Predictions of a model fitted to DFT:

ML-r2SCAN+rVV10 predicts that two-layer In2Si2O5(OH)4 (bulk space group 1) (remark: this method failed a lab check) has a work of separation of 0.426 J/m².
ML-r2SCAN+rVV10 gives bilayer Ni2SbTe2 (remark: this method failed a lab check) a work of separation of 0.423 J/m².
ML-r2SCAN+rVV10 predicts that bilayer PbS (remark: this method failed a lab check) has a work of separation of 0.388 J/m².
ML-r2SCAN+rVV10 gives two-layer NaGa(OH)4 (remark: this method failed a lab check) a work of separation of 0.480 J/m².
ML-r2SCAN+rVV10 predicts that two-layer CoS (remark: this method failed a lab check) has a work of separation of 0.412 J/m².
ML-r2SCAN+rVV10 predicts that two-layer CrPS4 (remark: this method failed a lab check) has a work of separation of 0.254 J/m².
ML-r2SCAN+rVV10 gives two-layer Sr3Sn4O10(OH)2 (remark: this method failed a lab check) a work of separation of 0.425 J/m².
ML-r2SCAN+rVV10 gives bilayer VPS3 (remark: this method failed a lab check) a work of separation of 0.264 J/m².
ML-r2SCAN+rVV10 gives two-layer CoTe (remark: this method failed a lab check) a work of separation of 0.368 J/m².
ML-r2SCAN+rVV10 predicts that bilayer Nb2Te6I (remark: this method failed a lab check) has a work of separation of 0.309 J/m².
ML-r2SCAN+rVV10 predicts that two-layer SiSe2 (remark: this method failed a lab check) has a work of separation of 0.248 J/m².
ML-r2SCAN+rVV10 gives two-layer MgCu3Cl2(OH)6 (remark: this method failed a lab check) a work of separation of 0.740 J/m².
ML-r2SCAN+rVV10 gives two-layer CdBr2 (remark: this method failed a lab check) a work of separation of 0.185 J/m².
ML-r2SCAN+rVV10 gives two-layer CoSO3(H2O) (remark: this method failed a lab check) a work of separation of 0.422 J/m².
ML-r2SCAN+rVV10 gives two-layer ZrTeS (remark: this method failed a lab check) a work of separation of 0.283 J/m².
ML-r2SCAN+rVV10 gives two-layer Nb2PdSe6 (remark: this method failed a lab check) a work of separation of 0.355 J/m².
ML-r2SCAN+rVV10 gives bilayer CrBr2 (remark: this method failed a lab check) a work of separation of 0.207 J/m².
ML-r2SCAN+rVV10 predicts that two-layer FeGa2S4 (remark: this method failed a lab check) has a work of separation of 0.263 J/m².
ML-r2SCAN+rVV10 predicts that two-layer SrP2F12 (remark: this method failed a lab check) has a work of separation of 0.203 J/m².
ML-r2SCAN+rVV10 gives two-layer PdTeS (remark: this method failed a lab check) a work of separation of 0.546 J/m².
ML-r2SCAN+rVV10 gives two-layer TiTeS (remark: this method failed a lab check) a work of separation of 0.319 J/m².
ML-r2SCAN+rVV10 predicts that two-layer Sb2TeSe2 (remark: this method failed a lab check) has a work of separation of 0.311 J/m².
ML-r2SCAN+rVV10 gives two-layer SSeO3(H2O) (remark: this method failed a lab check) a work of separation of 0.264 J/m².
ML-r2SCAN+rVV10 predicts that two-layer MgPTe3 (remark: this method failed a lab check) has a work of separation of 0.247 J/m².
ML-r2SCAN+rVV10 gives two-layer As2SO6 (remark: this method failed a lab check) a work of separation of 0.315 J/m².
ML-r2SCAN+rVV10 predicts that two-layer TiVTe4 (remark: this method failed a lab check) has a work of separation of 0.362 J/m².
ML-r2SCAN+rVV10 predicts that two-layer ScTaS4 (remark: this method failed a lab check) has a work of separation of 0.282 J/m².
ML-r2SCAN+rVV10 predicts that two-layer Ni3Si2O5(OH)4 (remark: this method failed a lab check) has a work of separation of 0.502 J/m².
ML-r2SCAN+rVV10 predicts that bilayer Pb5S2I6 (remark: this method failed a lab check) has a work of separation of 0.220 J/m².
ML-r2SCAN+rVV10 gives bilayer CrCu2Se4 (remark: this method failed a lab check) a work of separation of 0.354 J/m².
ML-r2SCAN+rVV10 gives two-layer GeMn2Te3 (remark: this method failed a lab check) a work of separation of 0.375 J/m².
ML-r2SCAN+rVV10 predicts that two-layer MgTe (remark: this method failed a lab check) has a work of separation of 0.231 J/m².